Predictions of a model fitted to DFT for known or invented materials:

When a (100) slab of calcium dodecaboride (CaB12) in #225 is calculated with ML-DFT-r2SCAN, the surface energy is 2.41 J/m².
When the MnO8Se2Zn (112) surface in #119 is calculated with ML-r2SCAN+U, the surface energy is 0.41 J/m².
When the C13O17Ti18 (001) surface in #38 is calculated with ML-DFT-r2SCAN, the surface energy is 0.48 J/m².
We ran ML-r2SCAN+rVV10 on the Cs4I6Sn (01-12) surface in #167 and found that its surface energy is 0.20 J/m².
We ran ML-DFT-r2SCAN on the C9LaMn4NiTi3 (01-15) surface in #166 and found that its surface energy is 1.54 J/m².
We ran ML-DFT-r2SCAN on the CuEr3Ga2Pd3 (21-31) surface in #189 and found that its surface energy is 1.39 J/m².
We ran ML-DFT-r2SCAN on the Hf3IrSi3 (112) surface in #89 and found that its surface energy is 2.11 J/m².
When the (0001) surface of BaNbCuAgSn4Mo in R3 is calculated with ML-DFT-r2SCAN, the surface energy is 0.68 J/m².